- Zn<sub>0.125</sub>Cd<sub>0.8125</sub>Mg<sub>0.0625</sub>Se/Al<sub>0.9375</sub>Ga<sub>0.0625</sub>As<sub>0.9375</sub>Sb<sub>0.0625</sub> (substrate: In<sub>0.6875</sub>Ga<sub>0.3125</sub>As(001)): ML-HSE06 with spin–orbit coupling (remark: this method failed a lab check) CBM of Al<sub>0.9375</sub>Ga<sub>0.0625</sub>As<sub>0.9375</sub>Sb<sub>0.0625</sub> relative to Zn<sub>0.125</sub>Cd<sub>0.8125</sub>Mg<sub>0.0625</sub>Se 0.69 eV
- Mg<sub>27</sub>Te<sub>16</sub>Se<sub>7</sub>S<sub>4</sub> (R3m), (11-20) surface: ML-r²SCAN surface energy σ 0.44 J m-2